Surrogate-model predictions

rhombohedral Ni3C(01-12)/loellingite FeAs2(001) interface by ML-r2SCAN+rVV10 (remark: this method failed a lab check: work of separation) -> separation work 3.2 J m⁻²
fcc Cu(100)/tetragonal Nd2O2Te(103) interface by ML-r2SCAN+rVV10 (remark: this method failed a lab check: work of separation) -> separation work 1.3 J m⁻²